Machine-learning estimates, not calculations

Calculations on I4/mmm HfH2(112) on P2/c MgWO4(010) with ML-estimated r²SCAN+rVV10 (remark: this method failed a lab check: work of separation) yield a separation work of 1.61 J m-2.
With ML-estimated r²SCAN+rVV10, we obtain for P-6m2 LiPd(10-10) on I-4 Zr3Te(101) a separation work of 3.07 J m-2.
Calculations on a trigonal Sb2Te(0001)/cubic Al(111) stack with ML-estimated r²SCAN+rVV10 yield a separation work of 0.7 J m-2.
Calculations on a cubic Na(111)/cubic LaS(100) stack with ML-estimated r²SCAN+rVV10 yield a separation work of 0.45 J m-2.
With ML-estimated r²SCAN+rVV10, we obtain for a hexagonal La10Si8O3(10-10)/cubic ScPt3(111) stack a separation work of 3.07 J m-2.
Calculations on a cubic TiTc(100)/cubic LaPb3(100) stack with ML-estimated r²SCAN+rVV10 yield a separation work of 2.68 J m-2.
With ML-estimated r²SCAN+rVV10, we obtain for a cubic RhSi(100)/hexagonal WC(10-10) stack a separation work of 3.34 J m-2.
With ML-estimated r²SCAN+rVV10, we obtain for a hexagonal Mn5Ge3(10-10)/cubic Bi2Ir2O7(100) stack a separation work of 2.15 J m-2.
Calculations on Al(111) on MgWO4(010) (wolframite structure) with ML-estimated r²SCAN+rVV10 (remark: this method failed a lab check: a work of adhesion's change between two substrates) yield an ideal work of separation (W_sep) of 0.64 J m-2.
With ML-estimated r²SCAN+rVV10, we obtain for a cubic HfB12(100)/cubic LaSn3(100) stack a separation work of 2.18 J m-2.
With ML-estimated r²SCAN+rVV10, we obtain for a tetragonal Hf3Ge2(110)/cubic CsBr(110) stack (remark: this method failed a lab check: work of separation) a separation work of 0.72 J m-2.
With ML-estimated r²SCAN+rVV10, we obtain for a hexagonal LiO(10-12)/cubic MnO(100) stack a separation work of 1.79 J m-2.
With ML-estimated r²SCAN+rVV10, we obtain for Pnnm Pd2B(110) on Pmn21 Ag3PS4(100) (remark: this method failed a lab check: work of separation) a separation work of 1.49 J m-2.
With ML-estimated r²SCAN+rVV10, we obtain for a hexagonal ZrNi3(10-10)/cubic Nb(110) stack a separation work of 4.5 J m-2.
With ML-estimated r²SCAN+rVV10, we obtain for a cubic NbC(100)/orthorhombic Pd3S(110) stack a separation work of 2.18 J m-2.
Calculations on I41/amd Sn(100) on Pnma Ni2Si(001) with ML-estimated r²SCAN+rVV10 yield a separation work of 2.43 J m-2.